Surrogate-model predictions

formula	space group	system	theory	result
monoclinic HfO2	P21/c	Ba on Hf's site next to interstitial Be	estimated HSE06 hybrid DFT	pair binding energy (positive means attraction) for Fermi level at the conduction band minimum 0.16 eV
4H-silicon carbide	-	Be_Si–Niᵢ pair	ML-estimated HSE06 hybrid DFT	pair binding energy (positive means attraction) for Fermi level in the middle of the gap 1.61 eV
wurtzite aluminum nitride	P6₃mc, No. 186	Zn_Al–Niᵢ pair	surrogate HSE06 hybrid DFT	pair binding energy (positive means attraction) for Zn_Al′ + Niᵢ× → (Zn_Al-Niᵢ)′ 0.33 eV
alpha-aluminum oxide	R3̄c, No. 167	F_O–Coᵢ pair	ML-estimated HSE06 hybrid DFT	pair binding energy (positive means attraction) for F_O′ + Coᵢ′ → (F_O-Coᵢ)′′ 1.52 eV
diamond cubic silicon	-	C_Si–Coᵢ pair	ML-predicted HSE06 hybrid DFT	pair binding energy (positive means attraction) for C_Si× + Coᵢ× → (C_Si-Coᵢ)× 0.08 eV
α-quartz SiO2	P3221	Na on Si's site next to S on O's site	estimated HSE06 hybrid DFT	pair binding energy (positive means attraction) for Na_Si• + S_O• → (Na_Si-S_O)•• 6.71 eV
hexagonal gallium(III) nitride	-	Ca_Ga–Cuᵢ pair	ML-estimated HSE06 hybrid DFT	pair binding energy (positive means attraction) for Ca_Ga′ + Cuᵢ• → (Ca_Ga-Cuᵢ)× 0.89 eV
monoclinic gallium(III) oxide	-	Zr_Ga–Cᵢ pair	ML-estimated HSE06 hybrid DFT	pair binding energy (positive means attraction) for Zr_Ga• + Cᵢ• → (Zr_Ga-Cᵢ)•• -0.46 eV